Estimates, from a fitted model

For each compound: ML-estimated enthalpy of formation [eV/at.]; ML-estimated highest optical mode frequency [THz]
Na-In compound NaIn$_{2}$ (C2/m) | -0.18 5.17
cerium dysprosium sulfide CeDy$_{3}$S$_{6}$ | -2.4 9.78
ZrZn2N4O10 | -1.0 41.5
Ti-Rh compound Ti$_{2}$Rh | -0.55 9.04
Ta-Ti-Ga compound Ta$_{5}$Ti$_{0.3}$Ga$_{2.7}$ (I4/mcm) | -0.28 9.59
Rb2MoCl6 | -1.7 10.6
neodymium oxide Nd$_{2}$O | -2.0 8.43
W$_{2}$CF$_{8}$ | -2.2 32.6
MoCuH$_{6}$O$_{7}$ | -1.2 94.6
rubidium lead bromide Rb$_{2}$PbBr$_{6}$ | -1.3 5.72
barium terbium molybdenum sulfide BaTb$_{2}$MoS$_{7}$ | -1.7 13.1
KCs2AlCl6 | -2.2 12.0
TaH$_{4}$BrO$_{4}$ | -1.6 103
Dy-Nb compound Dy$_{5}$Nb$_{3}$ | -0.01 5.19
Tb$_{2}$Na$_{4}$Si$_{2}$TeO$_{12}$ | -2.8 29.0
NiAs$_{2}$Se$_{6}$ | -0.18 8.51
Zr3S4 | -1.8 10.3
Cd-Tl compound CdTl (Pm$\bar{3}$m) | 0.00 2.36
nickel nitride NiN | 0.13 16.7
hafnium phosphide HfP$_{3}$ | -0.78 13.8
Eu$_{2}$BCl$_{7}$ | -2.2 17.0
V$_{2}$Ta$_{4}$KBrO$_{16}$ | -2.7 30.2
CuAs2 (Pa-3) | -0.05 7.65
H$_{3}$VO$_{4}$ | -1.6 89.1
IF (Cmc21) | -0.9 12.5
sodium zirconium oxide Na$_{2}$ZrO$_{3}$ | -2.9 17.0
AgTiNO | -1.5 22.6
strontium arsenide Sr$_{5}$As$_{3}$ | -1.2 5.51
titanium zirconium carbide Ti$_{0.95}$Zr$_{0.05}$C$_{0.91}$ | -1.0 18.9
Cd$_{4}$B$_{6}$SO$_{16}$ | -2.2 44.9
Ti-Co-Ni compound TiCoNi$_{2}$ | -0.34 8.12
LiBrO$_{3}$ (R3m) | -0.73 25.1